amorphous Ga30Ge13Si10S47 by ML-r2SCAN+D3 (remark: a learned potential made the glass) → formation energy per atom -0.44 eV/atom
AuIn₂(111) contact to BiOI monolayer by ML-r2SCAN+rVV10 → work of adhesion W_adh for rigid separation 0.30 J/m2
junction between PbHfO₃ and Ba₀.₅Pb₀.₅Sn₀.₂₅Ti₀.₇₅O₃, (001) orientation, at the in-plane lattice constant of Ba₀.₅Sr₀.₅Sn₀.₂₅Ge₀.₇₅O₃ by an ML model of a dielectric-dependent hybrid + SOC (remark: this method failed a lab check) → ΔEv (first layer relative to the second layer) 0.31 eV
SbN in Fm-3m by ML-r²SCAN → predicted band gap 0.00 eV
Mg₃K₂Se₄ in C2/m by ML-r²SCAN → predicted band gap 2.88 eV
orthorhombic ScSi(001) on top of orthorhombic RuAs₂(010), coincidence cell 2 by ML-r2SCAN+rVV10 (remark: this method failed a lab check) → work of separation W_sep 1.88 J/m2
amorphous Cu72Zr28 by ML-r²SCAN (remark: a learned potential made the glass; the modulus is about 15% above a fully relaxed glass's) → modulus of elasticity in tension 91 GPa
ZrMo₂ contact on GaAs(001) by ML-r²SCAN → interface energy per unit area 0.08 J/m2
Mg(0001) on YTaO4(010) (M′-fergusonite structure) by ML-r2SCAN+rVV10 (remark: this method failed a lab check) → work of separation W_sep 0.56 J/m2
Ga₈Au₂Ni₃ in Cmmm by ML-r²SCAN → ΔEf -0.25 eV/atom
P63mc CdS(0001)A on C2/c CaAl4O7(110) by ML-r2SCAN+rVV10 with HSE06 band edges → ΔEv (film relative to the substrate) 1.40 eV
Ta6CoHf2 in P-62m by ML-r²SCAN → plasma energy ħω_p 3.81 eV
junction between InAs₁₋ₓPₓ (x = 0.5625) and In₀.₁₈₇₅Ga₀.₈₁₂₅P₀.₈₁₂₅Sb₀.₁₈₇₅, (001) orientation, at the in-plane lattice constant of GaSb by ML-HSE06 + SOC (remark: this method failed a lab check) → ΔEc (second layer relative to the first layer) 0.25 eV
LaYB₂O₆ in R-3 by ML-HSE06 → predicted band gap 6.74 eV
ZnSr₂O₃ in Pmc2₁ by ML-r²SCAN → predicted band gap 2.64 eV
junction between β-(InₓGa₁₋ₓ)₂O₃ (x = 0.25) and β-AlInₓGa₁₋ₓO₃ (x = 0.25), (−201) orientation, at the in-plane lattice constant of β-Ga₂O₃ by an ML model of a dielectric-dependent hybrid + SOC (remark: this method failed a lab check) → ΔEc (second layer relative to the first layer) 0.79 eV
SnGa₂CdP₄ in I-4 by ML-r2SCAN+rVV10 → predicted band gap 1.28 eV
Fe₈Ti₃Ce₂As₂₄N in P4₂/n, (110) face by ML-r²SCAN → surface energy 0.94 J/m2
Ti₂CuO₄ in Pnma, (210) face by ML-r²SCAN → surface energy 0.90 J/m2
Ra2ErO3Br in Pm-3n by ML-HSE06 (remark: 4f levels left out) → predicted band gap 4.36 eV
monolayer PtS2 on Au(110) by ML-r2SCAN+rVV10 → work of adhesion W_adh for rigid separation 0.92 J/m2
Fe in Im-3m, dilute Ta solute by ML-r²SCAN → solution enthalpy referenced to the pure solute element -0.12 eV
β-AlIn0.5Ga0.5O3/β-AlGaO3 on β-Ga2O3(010) by an ML model of a dielectric-dependent hybrid + SOC (remark: this method failed a lab check) → ΔEv (first layer relative to the second layer) -0.04 eV
melt-quenched amorphous Se₀.₇₃Si₀.₁₄As₀.₁₃ by ML-r2SCAN+D3 (remark: a learned potential made the glass) → predicted energy gap excluding band tails 1.81 eV
TaAl12V2Co3Rh6 in I4/mmm by ML-r²SCAN → modulus of rigidity 111 GPa
ZnSrOSe in Cmcm, temperature: 300 K by ML-r²SCAN → kL (no isotope scattering) 2.67 W/(m K)
Ag(110) contact to PtSe₂ monolayer by ML-r2SCAN+rVV10 with HSE06 band edges (remark: this method failed a lab check) → electron injection barrier 0.70 eV
C₅H₇I₃N₂ in P-1 by ML-r2SCAN+rVV10 → K0 11.6 GPa
NbCrTe₄ in P2/m by ML-r2SCAN+rVV10 → predicted band gap 0.00 eV
Tm2O2Te in P-3m1 by an ML model of an optimally tuned hybrid with spin-orbit coupling (remark: 4f levels left out) → predicted band gap 1.65 eV
AgNaKAs in P2₁/m by ML-HSE06 → predicted band gap 1.41 eV
melt-quenched amorphous Si₀.₈₂Ti₀.₀₇Sr₀.₀₇Mg₀.₀₄Ox by an ML model of a learned potential → dens. 2.40 g/cm³